Task: estimate the ML-r2SCAN+rVV10 result for the Au(111)/KMgF$_{3}$(110) interface (remark: this method failed a lab check).
Answer: ideal work of separation 0.43 J/m²

Q: What does ML-r2SCAN+rVV10 give for the Ca(111)/BeAl$_{2}$O$_{4}$(101) interface (remark: this method failed a lab check)?
A: The ideal work of separation is 1.58 J/m².

Q: What does ML-r2SCAN+rVV10 give for the Zr(0001)/HfGeO$_{4}$(001) interface (remark: this method failed a lab check)?
A: The ideal work of separation is 3.31 J/m².

Task: estimate the ML-r2SCAN+rVV10 result for the Pd(111)/Ni$_{2}$Si(210) interface (remark: this method failed a lab check).
Answer: ideal work of separation 3.98 J/m²